Values estimated by a neural network for known or invented materials (not simulated directly).

Q: What does ML-r2SCAN with HSE06 band edges give for interstitial H (Hᵢ) in monoclinic HfZr₄Ti₂O₁₄ in Pc (under the most favorable growth conditions for the defect) (remark: further charges may be stable)?
A: The formation energy with Fermi level in mid gap is 0.2 eV.

Task: estimate the ML-r2SCAN+rVV10 and HSE06 result for tetragonal NaMnP in P4/nmm.
Answer: static dielectric constant 12

Q: What does ML-DFT (r2SCAN) give for triclinic Ca₂CdAs₆O₁₈ in P-1?
A: The static dielectric constant is 12.

Q: What does ML-r2SCAN+rVV10 give for amorphous C47H27Si26 at 2.351 g/cm³ (remark: a learned potential made the glass)?
A: The Young's modulus is 193 GPa.

Q: What does ML-DFT (r2SCAN) give for the BaTi–SiO₂ interface (remark: a learned potential made the glass; this method failed a lab check)?
A: The effective work function is 2.8 eV.

Q: What does ML-r2SCAN+rVV10 give for the (11-20) rhombohedral Li₃InH₆ surface in R-3?
A: The ionization potential is 5.2 eV.

Q: What does ML-HSE06 with spin–orbit coupling give for Al₀.₈₇₅Ga₀.₁₂₅As/Ge grown on GaAs(001) (remark: this method failed a lab check)?
A: The hole barrier from the first layer into the second is -1.1 eV.

Task: estimate the ML-r2SCAN+rVV10 result for the (001) orthorhombic V₂WO₈ surface in Pmmn.
Answer: ionization potential 8.6 eV